Estimates for ideal, clean interfaces

ML-predicted r²SCAN+rVV10 gives Na(110) on a CaWO$_4$(001) substrate (remark: this method failed a lab check: a work of adhesion's change between two substrates) a separation work of 0.53 J m-2. ML-predicted r²SCAN+rVV10 predicts that I4/mmm Mn3Ga(001) on C2/m As2Te3(001) (remark: this method failed a lab check: work of separation) has an ideal work of separation (W$_{sep}$) of 2.36 J m-2. ML-predicted r²SCAN+rVV10 predicts that Fm-3m La(100) deposited on P-3m1 Li$_2$CeP$_2$(0001) (remark: this method failed a lab check: work of separation) has an ideal work of separation (W$_{sep}$) of 1.74 J m-2. ML-predicted r²SCAN+rVV10 predicts that Pm-3m HfRu(100) deposited on Pm-3m ErMg(111) has an ideal work of separation (W$_{sep}$) of 3.98 J m-2.